These calculated values have been blurred a little, so none is exact

According to approximate HSE06, the Sr_Hf-W_Hf complex in Hf0.5Zr0.5O2 in hafnia's polar orthorhombic form, with Hf and Zr in alternate (001) planes has a location of ε(-2/-3) above the valence band edge of 5.4 eV. According to approximate HSE06, the nearest-neighbour pair of substitutional Li on the Ga site and a single Be atom replacing Ga in wurtzite GaN has a binding energy (positive if they attract) (Fermi level at the conduction band's bottom) of -0.69 eV. According to approximate r2SCAN, diffusing F interstitials with charge +1 in monoclinic HfO2 (remark: The r2SCAN search in 96 sites also met a path whose top is at only about 1.8 eV; At the highest saddle the closed shell isn't the lowest electronic state; If the spin changes on the way, to 2 unpaired electrons, the barrier in r2SCAN could be as low as 1.86 eV; If the spin changes on the way, to 2 unpaired electrons, the barrier in HSE06 could be as low as 2.31 eV) has a migration enthalpy (within the (1 0 0) plane) of 2.06 eV. At the approximate HSE06 level, a nearest-neighbor pair of substitutional Hf on the Al sublattice and C substituting for O in α-Al2O3 (remark: C_O–Hf_Al(+7) may not be converged; the host may rearrange around C_O–Hf_Al(+7); C_O(+6) may not be converged) shows a fixed-charge binding energy (q = +7) of -1.46 eV. At the approximate HSE06 level, the H_i-O_i pair in silicon shows a neutral-state association energy of 0.05 eV. At the approximate HSE06 level, the first-neighbour pair formed by a single C interstitial and Ti on the Si sublattice in 4H-SiC shows a binding energy for all-neutral constituents of 1.37 eV. According to approximate HSE06, Ar migration by the interstitial mechanism in GaAs (F-43m) (zinc-blende, charge 0) has a migration barrier (in all three dimensions) of 0.78 eV. At the approximate HSE06 level, the Mg_Zr-Nb_Zr pair in monoclinic ZrO2 shows a binding energy (Fermi level at mid-gap) of 0.67 eV.